Values estimated by a neural network for known or invented materials (not calculations):

ML-r2SCAN meta-GGA predicts that Cu3Pd2Pt2Rh [Cmc21] has a bulk elastic modulus of 206 GPa. ML-r2SCAN+rVV10 gives a two-layer CuC<sub>2</sub>NH<sub>2</sub>Br slab (remark: this method failed a lab check) a work of separation W<sub>sep</sub> of 0.269 J/m^2. ML-r2SCAN+rVV10 gives C<sub>13</sub>H<sub>10</sub>Cl<sub>2</sub>N<sub>2</sub>O [C2/c, No. 15] a hole effective mass of 7.9 m_0. ML-r2SCAN meta-GGA predicts that a dilute Ga solute in Sc [P63/mmc] has a solution energy E<sub>sol</sub> (elemental solute reference) of -1.26 eV.